{"compound": "AgAs3C4", "space_group": "P-4m2", "method": "ML-r2SCAN+rVV10 and r2SCAN", "largest longitudinal e [C/m²]": 0.11}